Estimates, from a fitted model

For each compound: ML-estimated fundamental band gap [eV]; ML-estimated total thermal conductivity [W/(m K)]; ML-estimated mean atomic volume [Å³/atom]
Tb(RbTe)3 is 2.24, 0.73, 43.3
Fe(PS3)3 is 2.20, 2.76, 22.8
ZrCl0.8Br0.2O0.43 is 0.82, 2.02, 20.0
Gd2Te2Pb2O13 is 2.87, 3.83, 13.80
NiN2 is 1.46, 31.9, 8.34
Fe1.33Ge1.67O4 is 2.35, 4.49, 11.89
Eu0.95Nd0.05BiW2O9 is 3.71, 2.14, 13.84
Al0.2934Ga0.6846O3Tm0.096Y0.926 is 5.57, 3.94, 11.98